Learned estimates of DFT results

[ML-r2SCAN+rVV10] Pb4TeBr6 in Cm: formation energy from the elements = -0.92 eV atom⁻¹
[ML-HSE] GeSeS in Cmmm, Co substitutional on Ge (Co_Ge) (remark: further charges may be stable): transition level ε(0/-1) measured from the VBM = 0.61 eV